Within ML-r2SCAN+rVV10, triclinic cesium tetraiodozincate (P-1) is found to have a Poisson ratio of 0.32.